Read every value below as a machine-learned estimate of what the stated method would give, not as a calculation or measurement. Some random noise has been added.

The ML-predicted r²SCAN+rVV10 number for the impurity-modified work of separation of a film of Ru(0001) on HfO₂(001) (baddeleyite structure) with 2.5 atoms/nm² of chlorine at the interface (remark: this method failed a lab check: a work of adhesion's change between two substrates) is 0.6 J m⁻².
Method: ML-predicted r2SCAN; property: relaxed separation work (lower of the values for leaving the impurity on the film or on the substrate); structure: the Rh(111)-on-Si₃N₄(0001) (α-silicon nitride structure) interface carrying 7.7e14 atoms/cm² of hydrogen (remark: not checked against measurements); value: 1.15 J m⁻².
For Au(111) on KCl(001) (rock salt structure) with 0.44 ML of chlorine trapped beneath the film (remark: this method failed a lab check: a work of adhesion's change between two substrates), the ML-predicted r²SCAN+rVV10 work of separation is 0.4 J m⁻².
If you need the work of separation (relaxed, with the impurity staying on whichever surface gives the lower energy) for the Mg(0001)/Ti₂N(111) (anti-rutile structure) stack with magnesium at an areal density of 4.7 nm^-2 between the layers (remark: this method has passed no lab check, and failed one on pairs that react), ML-predicted r²SCAN+rVV10 gives 1.55 J m⁻².
The work of separation for the Ni(111)/LaOBr(001) (matlockite structure) interface after the addition of sulfur impurities at 7.0e14 cm⁻² (remark: not checked against measurements), according to ML-predicted r2SCAN, is about 0.0 J m⁻².
With the ML-predicted r2SCAN functional, the relaxed separation energy per unit area for a film of Pd(111) on Ta₂C(011̄2) (anti-CdI2 structure) with an amount of zirconium equivalent to 0.43 ML at the interface (remark: not checked against measurements) works out to about 3.5 J m⁻².
For the Pt(111)/SnO₂(101) (rutile structure) boundary decorated with sulfur at a dose of 7.4e14 cm^-2 (remark: not checked against measurements), the relaxed work of adhesion expected from ML-predicted r2SCAN is about 0.1 J m⁻².
The ML-predicted r2SCAN number for the relaxed film-substrate work of separation of TiO₂(110) (rutile structure) covered first with fluorine at 14.4 atoms per nm² and then with Ru(0001) (remark: not checked against measurements) is about 0.09 J m⁻².
Evaluating the relaxed separation work for the Ag(111)/B-terminated W₂B(001) (CuAl2 structure) boundary decorated with 11.9 oxygen atoms per square nanometre (remark: this method has passed no lab check, and failed one on pairs that react) with ML-predicted r²SCAN+rVV10 gives 0.38 J m⁻².
